triclinic Mo9O23F8(-111) (space group P1, no. 1), from the bulk band edges | ML-r²SCAN+U | ionization potential: 8.9 eV